Machine-learning estimates, not calculations

Crystal; Space group; System; Theory; Remark; Result
alpha-aluminium oxide; -; carbon-fluorine pair (C_O–Fᵢ); surrogate HSE06; -; binding energy (positive if they attract) (C_O(-2) + F_i(-1) → C_O–F_i(-3)) -0.14 eV
rhombohedral lanthanum aluminum oxide; R-3c; Siᵢ migration, doubly positive; surrogate r2SCAN; -; migration barrier 1.75 eV
zinc-blende indium monophosphide; -; carbon-zirconium pair (CP–ZrIn); ML-predicted HSE06; -; binding energy (positive if they attract) (Fermi level at the valence band's top) 0.42 eV
NiSi2; Fm-3m; Ru migration by the vacancy mechanism, fluorite-type, on Si's site, paired with a vacancy of Si; ML-estimated r2SCAN; -; migration barrier 2.17 eV
ceria (CeO2); Fm-3m; As on O's site next to La on Ce's site; estimated HSE06; shallow levels aren't counted; transition level above valence band (0/-1) 2.23 eV
cubic scandium(III) oxide; -; calcium-titanium pair (CaSc–TiSc); ML-predicted HSE06; shallow levels aren't counted; transition level above valence band (+1/0) 0.45 eV
β-gallia; C2/m; silicon-tin pair (SiO–SnGa); surrogate HSE06; shallow levels aren't counted; transition level above valence band (0/-1) 3.08 eV
zinc-blende boron monoarsenide; F-43m; Nbᵢ migration, doubly positive; ML-estimated HSE06; -; migration barrier 2.99 eV
4H-SiC; P63mc; interstitial Cr next to interstitial N; ML-predicted HSE06; -; binding energy (positive if they attract) (between neutral defects) 2.63 eV
monoclinic hafnium dioxide; -; cadmium-lithium pair (Cd_Hf–Liᵢ); ML-estimated HSE06; -; binding energy (positive if they attract) (Cd_Hf(0) + Li_i(+1) → Cd_Hf–Li_i(+1)) 0.46 eV
Cu2O; Pn-3m; Sb migration by the interstitial mechanism, cuprite, charge +5; estimated r2SCAN; -; migration barrier 1.51 eV
c-elemental silicon; -; fluorine-sodium pair (F_Si–Naᵢ); estimated HSE06; -; binding energy (positive if they attract) (F_Si(+1) + Na_i(+1) → F_Si–Na_i(+2)) 0.45 eV